Properties predicted by machine learning for known or invented materials (not first-principles results)

Fe(110) on top of SnO2-terminated BaSnO3(001); ML-r²SCAN+rVV10 with HSE06 band edges; n-type SBH -0.39 eV
Fe(110) on top of LaOCl(001); ML-r²SCAN+rVV10 with HSE06 band edges; n-type SBH 1.55 eV
CoAl(110) on top of La2SiO5(−101); ML-r²SCAN+rVV10 with HSE06 band edges; n-type SBH 2.70 eV
Os(0001) on K-ended KMgF3(001) (cubic perovskite structure); ML-r²SCAN+rVV10 with HSE06 band edges; n-type SBH 6.05 eV